Provenance: each value below was estimated by a machine-learned model emulating the named method, and none was calculated or measured. Some random noise has been added.

Surrogate HSE06 puts the neutral complex binding energy for the 1NN complex of Ga on a host lattice site with Au occupying one Si site in silicon at about 0.7 eV.
For the segregation energy per dopant atom of an interstitial Zn atom in the interfacial region of Y3Si5/Ge(001) (remark: an idealized interface), surrogate r2SCAN yields -2.5 eV.
The surrogate r2SCAN data give the interface segregation energy for TiN on Si(110) with the B-on-Si substitution at the interface (remark: an idealized interface) as about -1.1 eV.
The entry for an interstitial B atom trapped by a vacancy with four As on neighbouring lattice sites in Si (Fd-3m) records the surrogate HSE06 trapping energy (energy released when the neutral cluster binds one more neutral interstitial) as 3.48 eV.
Turning to W at an interstitial site as a nearest neighbour of the Cu_i defect in zinc-blende GaP, the surrogate HSE06 pair binding energy (energy of the isolated neutral defects minus that of the neutral pair) amounts to 0.4 eV.
Surrogate r2SCAN+rVV10 puts the relaxed separation work (lower of the values for leaving the impurity on the film or on the substrate) for the interface between In(101) and caesium chloride-type RuSi(110) containing 0.45 ML of Mn (remark: this method has passed no lab check, and failed one on pairs that react) at about 2.6 J/m².
The table lists the surrogate HSE06 pair binding energy (energy of the isolated neutral defects minus that of the neutral pair) for the Ni_Ga substitutional defect and a single Be atom replacing Ga side by side in zinc-blende GaAs as -0.1 eV.
Surrogate r2SCAN predicts the segregation energy (negative when the best interface site is more stable than a site inside the semiconductor) for Mn at an interstitial site at the plane of contact between amorphous Al0.8Y0.2O1.5 and Ge(001) (remark: an idealized interface; a learned potential made the glass) to be about -0.82 eV.
Going by surrogate HSE06, the binding energy of the added interstitial for the defect in Ge (Fd-3m) made by adding one N atom in an interstitial position to the dopant-decorated vacancy Zn4V (remark: all defects neutral) should be about 3.4 eV.
In the case of SiGe containing W substituting for Ge and Sr at a site normally held by Si as nearest neighbours (remark: all defects neutral), the defect-defect binding energy from surrogate HSE06 is 2.2 eV.
Surrogate HSE06 trapping energy (energy released when the neutral cluster binds one more neutral interstitial) for one B atom in an interstitial position added to a complex of one vacancy and two Zn on adjoining lattice sites in Ge (Fd-3m): 4.0 eV.
